formula & symmetry & case & functional & remark & result \\
\hline
Hf3Mg6Pd3C2 & R-3 & - & ML-r2SCAN & - & formation enthalpy -0.50 eV atom⁻¹ \\
SrCu8Pd3O10 & C2/c & - & ML-r2SCAN+U+rVV10 & - & compression modulus 132 GPa \\
Fe2WO5 & P21/c & Fe and W on each other's sites, charge: 0 & ML-r2SCAN+rVV10 & - & antisite pair formation energy (nearby sites) 2.08 eV \\
BaPuTiO6 & P-31c & - & ML-r2SCAN & - & estimated band gap Eg 0.93 eV \\
amorphous Fe-Co-Al (25 at.% Co and 12 at.% Al, balance Fe) & - & - & ML-r2SCAN & a learned potential made the glass & gravimetric density 7.36 g cm⁻³ \\
RbCeZnSe3 & Cmcm & - & ML-r2SCAN+rVV10 & - & estimated band gap Eg 0.97 eV \\
CdZnGe2P4 & I-4 & interstitial hydrogen (H_i) & an ML model of the study of a defect (r2SCAN, against HSE06's band edges) & further charges may be stable & energy of formation of the defect with the Fermi energy at the gap centre, in the growth limit that favours it 1.61 eV \\
Au solute in Pd at 500 K & - & - & ML-r2SCAN & - & free energy change per solute atom on segregation from the bulk to grain boundaries -0.17 eV \\
Tl3AsS3 & Cm & - & ML-r2SCAN+rVV10 & - & formation enthalpy -0.33 eV atom⁻¹ \\
scheelite-type KReO4 & - & (001) face & ML-r2SCAN & - & ionization potential 8.00 eV \\
TaNi2/Si(110) Schottky junction & - & - & ML-r2SCAN with HSE06 band edges & this method failed a lab check & Schottky barrier to the conduction band 0.52 eV \\
amorphous Ni-W-Pt-P (38 at.% W, 11 at.% Pt and 5 at.% P, balance Ni) & - & - & ML-r2SCAN & a learned potential made the glass; the modulus is about 15% above a fully relaxed glass's & Young's modulus of elasticity 173 GPa \\
Re2P/Ge(110) Schottky junction & - & - & ML-r2SCAN with HSE06 band edges & this method failed a lab check & Schottky barrier to the conduction band 0.52 eV \\
SmAlO3 & R-3c & - & ML-G0W0 with spin-orbit coupling & 4f levels left out & estimated band gap Eg 6.80 eV \\
LaMoO4 & C2/c & (010) face & ML-r2SCAN & - & ionization potential 3.88 eV \\
La3CuSnSe7 & P63 & N on Sn's site, in the growth that favours it most & ML-r2SCAN+rVV10 with HSE06 band edges & further charges may be stable & formation energy with the Fermi level at midgap 3.17 eV \\